formula	space group	case	functional	result
(Ge3H5ON2)(NO3)	Cc	-	ML-r²SCAN+rVV10	elastic constant (C11) 84 GPa
Sr2GdNbO6	I4/m	-	ML-r2SCAN meta-GGA	mean field temperature 2.6 K
Al3Zn3Ga3SeS12	I-4	at 300 K	ML-r2SCAN meta-GGA	median lifetime (heat carriers) 52 ps
Al11Co2CuPt17	P3	-	ML-r2SCAN meta-GGA	mean interband ε2 from 800 to 2500 nm 43
B22P3Se4	P-3m1	at 300 K	ML-r²SCAN+rVV10	lattice thermal conductivity 69 W/(m K)
MgLaFeZrO6	Pc	-	ML-r²SCAN+U and HSE06	largest shear thickness coupling k2 0 %
I4/mmm TiGa3 (101) covered by Pm-3m NdB6 (111)	-	-	ML-r²SCAN+rVV10	contact potential -0.4 eV
Ca2Y3Pd2	C2/m	-	ML-r2SCAN meta-GGA	daylight through a 10 nm film 40 %